Formula; Space group; Method; Plasma frequency ωp [eV]
tetragonal AlCo3Te4Pb2; P4mm; ML-r²SCAN; 1.9
rhombohedral GaCu2Ba2; R-3m; ML-r²SCAN+rVV10; 3.6
tetragonal Pt3Mo12Ti3Mg8Hf2; P4mm; ML-r²SCAN; 3.3
tetragonal AlGa2SrAs; P4/nmm; ML-r²SCAN; 4.6
rhombohedral Pt6Pd6ScCa3; R3m; ML-r²SCAN; 3.6
tetragonal Al4AgLa2Si3; P-4m2; ML-r²SCAN; 4.1
hexagonal SnPtCe; P-62m; ML-r²SCAN; 1.7
Pd5GeBi; P4/mmm; ML-r²SCAN; 4.3
orthorhombic Ag3Sc4Si; Pmm2; ML-r²SCAN; 2.8
hexagonal SnFe3Nb2; P6_3/mmc; ML-r²SCAN; 2.0
Hf8GaCu7Rh16; Pmm2; ML-r²SCAN; 3.2
tetragonal Au4Pd2Ca; I4/mmm; ML-r²SCAN; 4.5